Machine-learning estimates.

rhombohedral TiMgO3 [R-3, No. 148], (0001) slab by ML-r²SCAN -> hydrogen adsorption energy calculated with the r²SCAN functional 1.27 eV